Machine-learning estimates, not calculations

theta-Al2O3, nearest-neighbor pair of substitutional tin on the aluminum sublattice and hafnium on the aluminum site by estimated HSE06 (remark: shallow levels aren't counted) => position of the 0/-1 level above the VBM 5.88 eV